crystal	space group	system	theory	remark	result
rhombohedral Bi2Te3(0001) on top of CaFe2O4-type SrY2O4(100)	-	-	ML-r2SCAN+rVV10	this method failed a lab check	ideal work of separation 0.32 J/m^2
cerium iron nickel sulfide Ce2FeNiS8	R3m, #160	-	ML-r²SCAN	-	predicted band-gap energy 0.00 eV
NiCaSn2O6	Pmc21	-	ML-r²SCAN	-	predicted band-gap energy 1.68 eV
calcium tin oxide Ca2SnO4	I4/mmm, #139	migration of the oxygen vacancy, ion charge: -2, path: the easiest	ML-HSE06 on a learned potential's paths	-	migration energy ΔE_m 0.41 eV
MAX-phase Zr2InN(0001) contact to cubic BaF2(111)	-	-	ML-r2SCAN+rVV10 with HSE06 band edges	this method failed a lab check	n-type Schottky barrier height 1.86 eV
Bi3Cl4GdO4	Amm2, #38	-	ML-r²SCAN	-	electron effective mass 0.43 m_e
BN8Rb	C2, #5	-	ML-r2SCAN+rVV10	-	elastic shear modulus 7.7 GPa
titanium ruthenium arsenide Ti5Ru6As	Immm, #71	neutral titanium vacancy defect, Ti-rich	ML-r²SCAN	-	energy of formation 3.08 eV
tantalum zinc carbide Ta2ZnC2	C2/m, #12	(1 0 1) facet	ML-GGA-PBEsol	-	work function 4.06 eV
PdS2Se4V2	C2/m, #12	neutral selenium vacancy defect, Se-rich	ML-r2SCAN+rVV10	-	energy of formation 1.29 eV
rubidium indium mercury telluride RbInHgTe3	P-43m, #215	-	ML-r2SCAN+rVV10	-	bulk modulus B 24.6 GPa
glassy SiBAlON (23.1 at.% Si, 7.6 at.% B, 5.4 at.% Al, 60.8 at.% O and 3.2 at.% N)	-	-	ML-r2SCAN+rVV10	a learned potential made the glass	mass density 2.22 g/cm³
BBe2CuS4	Pmc21, #26	(2 0 1) facet, from the bulk band edges	ML-HSE	-	ionisation energy 6.25 eV
cubic BaF2(110)/cubic ZnS(100) interface	-	-	ML-r2SCAN+rVV10 with HSE06 band edges	-	valence band discontinuity ΔE_v (positive if higher in the film) -4.06 eV
glassy hafnium titanium germanium oxide (Hf0.4Ti0.37Ge0.23O2)	-	-	ML-r2SCAN+rVV10	a learned potential made the glass	formation energy per atom -3.10 eV/atom
Ba3Ca3Rb15Th2Zn6	P4/mmm, #123	-	ML-r²SCAN	-	predicted band-gap energy 0.00 eV